Estimates from a network trained on simulations for real and hypothetical materials (not first-principles results):

With ML-r2SCAN+rVV10, we obtain for RaGeS3 (space group C2/m) a shear elastic modulus of 14 GPa.
Calculations on C₁₂H₁₀CoN₄Pt₆V₂ (space group P1̄, triclinic) with ML-r2SCAN+rVV10 yield a shear elastic modulus of 19 GPa.